These calculated values have been blurred a little, so none is exact.

At the approximate r²SCAN level, the E(d = 4.92 Å) − E(nearest pair) for q = -3 (lowest found) for the complex formed by calcium substituting for hafnium and nitrogen substituting for oxygen in monoclinic hafnium dioxide (P21/c, #14) is about -0.44 eV.
In the approximate r²SCAN description of the heterojunction formed by GaP on (001)-oriented Si, the conduction-band edge of GaP above that of Si is about 0.30 eV.
For a system consisting of vacancy-mediated boron diffusion on the silicon sublattice in 4H-silicon carbide (q=0, unpaired electrons: 1), the approximate r²SCAN upper bound to the energy barrier for migration in three dimensions is 7.23 eV.
What does approximate HSE give for the relative solute energy in bulk Si0.5Ge0.5 (solute in bulk Ge taken as zero) of substitutional Mg on Ge or Si sites at the Si0.5Ge0.5/Ge(001) interface (1.55×10¹⁴ per cm²) (remark: the alloy is an ordered stand-in)? 0.47 eV.
Note on Ga on Mg's site next to a vacancy of Mg in MgO (Fm-3m): (-/0) thermodynamic transition level above the valence band edge with approximate PBE0 is about 0.73 eV.
Property: binding energy of the complex (neutral pair from neutral constituents, isolated defects minus complex); system: P on Si's site next to a vacancy of Hf in HfSiO4 (I41/amd) (remark: P_Si–v_Hf can rearrange into a lower defect); approximate HSE value: about 6.18 eV.
Here the (-/0) thermodynamic transition level below the conduction band edge for the fluorine interstitial in low quartz (silicon dioxide) (remark: F_i can rearrange into a lower defect) is given by approximate HSE as about 5.5 eV.
The (3-/2-) thermodynamic transition level above the valence band edge obtained with approximate HSE for Be on Si's site next to Be on Si's site in 4H-SiC (P63mc) (remark: Be_Si–Be_Si can rearrange into a lower defect) is about 1.56 eV.
Property: E_seg (from bulk Si); system: Tl substituting for Ge or Si at the Ge/Si(110) heterointerface (1.59×10¹⁴ per cm²); approximate r²SCAN value: about -0.2 eV.
